Estimates for ideal, clean interfaces

Within ML-r²SCAN+rVV10, P-421m AgYTe2(001) on Fm-3m CdO(100) is found to have a W_sep of 0.91 J/m2.
R-3m Cs2O(0001)/Fm-3m PbS(111) was studied in ML-r²SCAN+rVV10, where its W_sep equals 0.39 J/m2.